Estimates, from a fitted model

For each compound: ML-estimated highest Γ-point phonon frequency [meV]; ML-estimated volume per atom [Å³/atom]; ML-estimated thermal conductivity [W/(m K)]
Hg3 Na1: 17, 23, 30
Al0.98C0.02N: 100, 10.4, 66
Hf1 Mn1 Sn1: 29, 18.5, 5.4
Mg1.7Fe0.3SiO4: 120, 10.5, 4.0
Cr1 Ge4 Rh6: 38, 14.2, 4.0
F6 In1 Na1 Rb2: 62, 16.3, 2.1
Y4Sn2Se3O7: 74, 16.4, 3.0
Hf3 O8 Pb1: 92, 12.1, 4.3
Nd2OsH6: 200, 11.2, 4.1
Cs1 Mn2 O4: 89, 14.9, 2.4
Sb1 Si7: 63, 21, 17
Lu1 Na1 Se2: 24, 25, 2.9
Ge1 O1 Se1 [P4/nmm]: 96, 22, 4.6
Co0.99Ni0.01PtF6: 73, 12.4, 3.0
YbNdO3: 75, 14.1, 3.2
La2H2C3O10: 290, 11.3, 2.3